Estimated by a model fitted to DFT

When the Be interstitial with one Be atom in an interstitial position as its nearest neighbour in theta-Al2O3 is calculated with ML-HSE06, the energy released by the reaction Be_i(+2) + Be_i(+2) → Be_i–Be_i(+4) is -1.54 eV.

When substitutional carbon on the nitrogen sublattice paired with a nitrogen interstitial in wurtzite AlN is calculated with ML-estimated HSE06 (remark: shallow levels aren't counted), the transition level above valence band (+2/+1) is 1.57 eV.

When interstitial Hf next to interstitial N in monoclinic HfO2 is calculated with ML-HSE06, the stabilization energy of the pair in Hf_i(+4) + N_i(-1) → Hf_i–N_i(+3) is 2.13 eV.

We ran ML-predicted HSE06 on a complex of interstitial manganese and interstitial nickel in silicon and found that its charge-conserving binding energy for Mn_i(0) + Ni_i(0) → Mn_i–Ni_i(0) is 0.34 eV.

We ran surrogate HSE06 on the first-neighbour pair formed by substitutional Si on the Al site and the N_O substitutional defect in rhombohedral LaAlO3 [R-3c] (remark: shallow levels aren't counted) and found that its location of ε(+4/+2) above the valence band edge is 1.06 eV.

We ran ML-estimated HSE06 on Ga-site Re with an adjacent Ga vacancy in the -3 charge state in β-Ga2O3 and found that its migration barrier is 2.54 eV.

When one Na atom in an interstitial position paired with Li on the Mo sublattice at nearest-neighbour distance in 2H-MoS2 is calculated with surrogate HSE06, the pair binding energy at total charge -2 is 1.59 eV.

When the -1 state of the Hf_Cd-V_Cd pair in CdTe [F-43m] (zinc-blende) is calculated with ML-predicted r2SCAN, the hopping barrier for long-range diffusion is 1.38 eV.